In2Si (Fmmm), (011) slab by ML-r2SCAN → surface energy 0.4 J/m2
GaNbRh2 (I4/mmm), (116) slab by ML-r2SCAN → surface energy 2.1 J/m2